Wherever a method is named below, the value is a machine-learned estimate of what it would give, not a calculation or measurement. Some random noise has been added.

This section concerns La on N's site next to Mo on Si's site in Si2N2O (Cmc21), whose binding energy of the complex for neutral pair from neutral constituents (> 0 is attractive) in ML-predicted HSE06 is about 2.67 eV.
Q: What is the ML-predicted HSE06 binding energy (positive if they attract) (between neutral defects) for the nickel-vacancy pair (Ni_{Al}–Vac_{Al}) in AlN? A: about 1.0 eV.
With ML-predicted HSE06, the Eb (neutral pair from neutral constituents, energy cost of separating the pair) for a complex of Al in an interstitial position and Fe in an interstitial position (Al_i–Fe_i) in tetragonal SrTiO3 (I4/mcm) is 1.2 eV.
We report the ML-predicted HSE06 binding energy (positive if they attract) (between neutral defects) for a vacancy of O next to interstitial Pt in rutile SnO2 (P42/mnm) as about 3.27 eV.
Result for interstitial Al next to interstitial Ni in zinc-blende CdTe (F-43m), ML-predicted HSE06 level, pairing energy (neutral defects, energy released on pairing): 1.85 eV.
Checked the ML-predicted HSE06 association energy (energy released on pairing) for neutral defects for a vacant tellurium site paired with substitutional iron on the zinc site in cubic ZnTe and got 0.37 eV.
ML-predicted HSE06 predicts the pair binding energy for neutral pair from neutral constituents (positive means attraction) for O on As's site next to interstitial Ru in CuAu-I ordered InGaAs2 (P-4m2, an ordered alloy) to be 0.86 eV.
With ML-predicted HSE06, the binding energy of the complex for neutral pair from neutral constituents (energy cost of separating the pair) for an Al–Cr defect pair (Al(i)–Cr(i)) in ceria (CeO2) (Fm-3m) is 0.8 eV.
Note on a pair made of a vacant O site and Nb replacing Al in alpha-alumina: binding energy (positive if they attract) (between neutral defects) with ML-predicted HSE06 is 1.6 eV.
For B on Ga's site next to interstitial Li in CuAu-I ordered InGaAs2 (P-4m2, an ordered alloy), ML-predicted HSE06 gives the association energy (neutral pair from neutral constituents, positive = bound) as about 0.4 eV.
The entry for Zn on Cd's site next to interstitial H in zinc-blende CdTe (F-43m) records the ML-predicted HSE06 E_bind (energy cost of separating the pair) for neutral pair from neutral constituents as about 0.5 eV.
The association energy for neutral defects (positive = bound) for a Sn vacancy complexed with Li incorporated on the Sn sublattice in tetragonal tin monoxide, according to ML-predicted HSE06, is -0.4 eV.
ML-predicted HSE06 predicts the pair binding energy for neutral defects (energy released on pairing) for the (V<sub>O</sub>–P<sub>Hf</sub>) defect complex in monoclinic hafnium oxide (P2<sub>1</sub>/c, no. 14) to be about 1.5 eV.
Q: What is the ML-predicted HSE06 pairing energy for neutral defects (energy cost of separating the pair) for a hydrogen–tellurium defect pair (HAs–TeAs) in B3 aluminium arsenide? A: 1.53 eV.
